Task: estimate the ML-r²SCAN result for As7H8O24P (P1, No. 1).
Answer: e⁻ polaron binding energy 173 meV

Q: What does ML-r²SCAN give for the nickel barium selenide Ni2BaSe3 (P-3m1, No. 164)?
A: The average acoustic velocity is 2.3 km/s.

Q: What does ML-r²SCAN give for Co4Ga2Pd10Si5Y12 (P-4, No. 81)?
A: The ε″(633 nm) is 17.

Q: What does ML-r2SCAN+rVV10 give for Br3ClCs6Se2 (C2/m, No. 12)?
A: The bandgap calculated with spin–orbit coupling (SOC) is 2.2 eV.

Q: What does ML-r²SCAN give for the lithium platinum aluminum oxide Li2PtAl3O6 (P63/mmc, No. 194)?
A: The elastic modulus is 284 GPa.

Task: estimate the ML-r2SCAN+rVV10 shifted to the HSE06 gap result for Br3Cl4HK8 (R-3m, No. 166).
Answer: energy at which direct absorption first reaches 1 per micrometre 5.1 eV

Task: estimate the ML-r2SCAN+rVV10 result for intermetallic GdAgBi2 (P4/nmm, No. 129).
Answer: hyperbolic window width 0.01 eV

Task: estimate the ML-r²SCAN result for Zr8Sn2B3N3 (P-3m1).
Answer: real part of the dielectric function at 633 nm 1

Q: What does ML-r²SCAN give for BiMg2InO6 (R3)?
A: The optical polarizability is 15 Å³ per formula unit.

Task: estimate the ML-r²SCAN result for the cobalt aluminum germanide Co2Al8Ge (C2/m, No. 12).
Answer: interband imaginary permittivity ε″ at 1.5 eV 35

Task: estimate the ML-r2SCAN+rVV10 result for a KCl(100)/BaNiF6(10-10) junction.
Answer: dipole potential step across the interface -0.8 eV

Task: estimate the ML-r2SCAN+rVV10 result for Br2Cl2Cs2Sn (I4/mmm, No. 139).
Answer: Debye temp. (from avg. phonon frequency) 167 K

Q: What does ML-r²SCAN give for the (110) surface of SrAlTaO5 (C2/c)?
A: The estimated surface gap is 4.0 eV.

Q: What does ML-r²SCAN give for Mn5Pd6PtScW2 (R3m, No. 160)?
A: The T_lum (film thickness 10 nm) is 19 %.

Task: estimate the ML-r2SCAN+rVV10 result for C14H14Zr (Cc, No. 9).
Answer: gap to the next-higher conduction band 0.0 eV

Q: What does ML-r2SCAN+U and HSE06 give for F12Fe2KNaTl4 (P-1, No. 2)?
A: The highest infrared intensity among the vibrational modes is 704 km/mol.